crystal & space group & method & remark & result \\
\hline
AgMg(110) on ZnGa2O4(001) (spinel structure) & - & ML-r2SCAN+rVV10 & this method failed a lab check & interfacial work of separation 1.52 J/m^2 \\
TlBi3Te2I6 & P-1, No. 2 & ML-r2SCAN+rVV10 & - & shear modulus 7.0 GPa \\